Formula & Space group & System & Theory & Remark & Result \\
\hline
AgBaF₃ & Cm & - & ML-r2SCAN+rVV10 & - & electron effective mass m* 0.63 m0 \\
NaSc2Ti2VN6 & P-3m1 & (10-11) surface & ML-r²SCAN & - & E_ads(S) from r2SCAN -1.65 eV \\
HgTi2O5 & Cmcm & (023) surface & ML-GGA-PBEsol & - & surface energy 0.63 J m⁻² \\
Zn₂Ga₃AlO₈ & R3̄m & (101̄7) face & ML-r²SCAN & - & surface energy 1.64 J m⁻² \\
MgPd₄Zn & F4̄3m & - & ML-r²SCAN & - & predicted energy gap 0.00 eV \\
ZrPd₃/Ga₂AsP (001) metal-semiconductor junction & - & - & ML-r2SCAN with HSE06 band edges & this method failed a lab check & electron Schottky barrier 1.05 eV \\
Ti₅Ge₃/Si (001) metal-semiconductor junction, with interfacial Zn & - & - & ML-r²SCAN & - & interface energy per unit area 0.73 J m⁻² \\
TiB/GaP (001) metal-semiconductor junction & - & - & ML-r2SCAN with HSE06 band edges & this method failed a lab check & electron Schottky barrier 1.07 eV \\
K₂SrNb₂O₇ & Cmcm & - & ML-HSE & - & predicted energy gap 3.09 eV \\
Sr2Ru2Ga3 & C2/m & (20-1) surface & ML-r²SCAN & - & work function φ 2.47 eV \\
Ti₄AuZn₅ & C2/m & (100) face & ML-LDA & - & surface energy 1.86 J m⁻² \\
SrTiAl4N6 & Cmmm & (100) surface & ML-RPBE & - & adsorption energy of atomic oxygen at the GGA-RPBE level 0.43 eV \\